Estimated by a model fitted to DFT

Q: What does estimated HSE06 hybrid DFT give for interstitial carbon (C_{i}) diffusion in zinc-blende gallium arsenide (q = -2)?
A: The migration barrier is 1.1 eV.

Q: What does ML-estimated r2SCAN meta-GGA give for the rhenium–vacancy pair moving on the silicon sublattice in 4H-silicon carbide (q = +2)?
A: The migration barrier is 5.07 eV.

Q: What does estimated r2SCAN meta-GGA give for interstitial ruthenium (Ru_{i}) diffusion in θ-aluminum oxide (q = +4)?
A: The migration barrier is 1.95 eV.

Q: What does ML-r2SCAN meta-GGA give for Cu migration by the vacancy mechanism in La2O3 (P-3m1) (hexagonal, on La's site, paired with a vacancy of La, charge -5)?
A: The migration barrier is 1.31 eV.

Task: estimate the surrogate r2SCAN meta-GGA result for the rhenium–vacancy pair moving on the silicon sublattice in fluorite-type cobalt disilicide.
Answer: migration barrier 2.24 eV

Q: What does ML-r2SCAN meta-GGA give for Fe migration by the interstitial mechanism in TiO2 (P42/mnm) (rutile, charge +4)?
A: The migration barrier is 1.44 eV.

Q: What does ML-predicted HSE06 hybrid DFT give for interstitial nitrogen (N_{i}) diffusion in polar orthorhombic hafnia (q = +5)?
A: The migration barrier is 1.04 eV.

Task: estimate the ML-estimated r2SCAN meta-GGA result for interstitial vanadium diffusion in diamond-cubic silicon (q = +3).
Answer: migration barrier 1.33 eV

Q: What does ML-estimated r2SCAN meta-GGA give for As migration by the vacancy mechanism in AlN (P63mc) (wurtzite, on N's site, paired with a vacancy of N, charge -1)?
A: The migration barrier is 4.95 eV.

Task: estimate the estimated r2SCAN meta-GGA result for interstitial cadmium (Cd_{i}) diffusion in tetragonal STO (q = +3).
Answer: migration barrier 1.59 eV

Task: estimate the estimated r2SCAN meta-GGA result for the calcium–vacancy pair moving on the silicon sublattice in fluorite-type nickel disilicide.
Answer: migration barrier 1.92 eV

Task: estimate the surrogate HSE06 hybrid DFT result for the sulfur–vacancy pair moving on the oxygen sublattice in garnet YAG (q = 0).
Answer: migration barrier 3.93 eV